Output of a DFT surrogate for possibly hypothetical materials (not calculations)

compound	symmetry	method	result
Ga₀.₀₆₂₅In₀.₉₃₇₅P/InP heterojunction, strained to GaAs (001)	-	ML-HSE06 + spin-orbit coupling	predicted first layer's gap 1.4 eV
Li6Ho2HfO9	Pnma	ML-DFT-r2SCAN	density 6.1 g/cm³
FIr4SnP2	P4/mmm	ML-DFT-r2SCAN	mean interband ε2 from 800 to 2500 nm 17
Pt2IrAg	R-3m	ML-DFT-r2SCAN	elastic constant (C13) 154 GPa
In₈GaPd	Cmm2	ML-DFT-r2SCAN	mean interband ε2 from 800 to 2500 nm 81
Na₃Nb₄BiO₁₄	Imm2	ML-r2SCAN shifted to the HSE06 gap	refractive index at 589 nm (along c) 2.2
HfFe₂O₄	Pmmn	ML-r2SCAN+U	longitudinal sound speed 5.7 km/s
Hf4W3Ga	Pmmm	ML-DFT-r2SCAN	formation energy with spin-orbit coupling -0.1 eV/atom